Estimates, from a fitted model

# ML-estimated formation energy [eV/atom]; ML-estimated compression modulus [GPa]; ML-estimated melting temperature [kelvin]; ML-estimated highest phonon frequency [cm⁻¹]; ML-estimated Debye temperature Θ_D [kelvin]
BaI2(H2O)2, -1.40, 19.6, 650, 2500, 174
Nb5As4, -0.66, 130, 2000, 300, 361
In31Mo6, 0.00, 64, 870, 210, 178
AuI₃ (P2₁/c, #14), -0.06, 12.8, 500, 180, 105
BeSb, -0.03, 71, 1200, 450, 361
B₃S₄, -0.46, 15.4, 710, 1100, 294
LiAuC, 0.05, 54, 1100, 1400, 237
Lu₂TaAsO₈, -3.08, 178, 2000, 880, 409
Ga3NiPO8, -2.20, 135, 1700, 1100, 517
CaMo2O7, -2.34, 34.1, 1100, 980, 305
SrFe₁₅O₂₃, -1.80, 194, 1700, 690, 567
PdP3, -0.33, 115, 1200, 480, 400
Rb₀.₂₄Na₂₃.₇₆Si₁₃₆, -0.04, 85, 1100, 510, 495
KSi₂FeO₆, -2.66, 70, 1400, 1100, 497
MgTeO4 (Pbcn), -1.88, 144, 1600, 800, 555
HoOs2Ge2, -0.46, 163, 2100, 290, 263
Ni0.75V2.25O4, -2.30, 187, 1900, 650, 517
LaO, -3.13, 129, 2700, 300, 357
K₃BH₆ (P2₁/c, #14), -0.36, 14.8, 750, 2200, 299
Al₂Si₀.₉₈C₀.₀₂O₅, -3.36, 162, 1900, 1100, 840
AsH₃S₄, -0.16, 10.9, 410, 1900, 211
Li₃GdH₃F₉, -2.94, 42.4, 630, 1400, 365
NClO₄, -0.07, 12.3, 300, 1500, 213
HoTaTe₄, -0.84, 35.4, 1500, 200, 161